Approximate values: calculated results with some random noise added.

Approximate r²SCAN predicts the solute segregation energy ΔE_seg referenced to a bulk-like site in Si for an interfacial Te_Ge or Te_Si defect in the Si0.5Ge0.5/Si(110) heterostructure (1.19×10¹⁴ per cm²) (remark: the alloy is an ordered stand-in) to be -0.09 eV.
For the solute segregation energy ΔE_seg referenced to a bulk-like site in Si for O in an interfacial interstitial site of the Ge-on-Si(110) heterostructure (0.8×10¹⁴ per cm²), the approximate r²SCAN value is -0.01 eV.
In the approximate r²SCAN description of In_Ge or In_Si at the Ge/Si0.25Ge0.75(001) heterointerface (0.79×10¹⁴ per cm²) (remark: the alloy is an ordered stand-in), the ΔE_seg (Si0.25Ge0.75 bulk → interface) is about 0.0 eV.
For a system consisting of the P(Si)–H(i) pair in zincblende SiC, the approximate HSE06 pairing energy for neutral defects (energy cost of separating the pair) is about 1.45 eV.
Estimated highest transition state energy for dopant hopping for F migration by the vacancy mechanism in MgO (Fm-3m, rock-salt, on O's site, paired with a vacancy of O, charge +1) (remark: At the highest saddle the closed shell isn't the lowest electronic state) (approximate HSE06): about 3.8 eV.
Next is AlAs/In0.3125Ga0.6875As0.75P0.25 on Al0.625Ga0.375As(001), where approximate HSE06+SOC puts the conduction-band edge of In0.3125Ga0.6875As0.75P0.25 above that of AlAs at -0.23 eV.
The approximate r²SCAN+rVV10 with HSE06 band edges value of the conduction-band edge of PtTe2 above that of MoSe2 for PtTe2 on MoSe2 is about -0.32 eV.
This section concerns interstitial He diffusion in rhombohedral YOF (neutral charge state), whose three-dimensional diffusion barrier (upper limit) in approximate r²SCAN is about 2.0 eV.
Modelling the Al(111)/CdO(100) interface (remark: this method failed a lab check: a barrier's change between two metals on one substrate) with approximate r²SCAN+rVV10 with HSE06 band edges, one finds that the Schottky barrier to the valence band is about 2.0 eV.
For the Mg(In)–N(O) pair in c-In2O3, we find the approximate HSE06 pairing energy for n-type limit, E_F = E_c (energy cost of separating the pair) to be -0.66 eV.
The table lists the approximate HSE06 metastable (5+/6+) charge transition level above the VBM for C on O's site next to Ti on Hf's site in monoclinic HfO2 (P21/c) (remark: C_O–Ti_Hf(+6) may not be converged) as 1.7 eV.
Question: For the N(As)–Va(As) pair in zincblende GaAs (F-43m, #216) (remark: N_As–v_As can rearrange into a lower defect; v_As can rearrange into a lower defect), what is the pairing energy for neutral defects (energy cost of separating the pair) in approximate HSE06? Answer: about 0.0 eV.
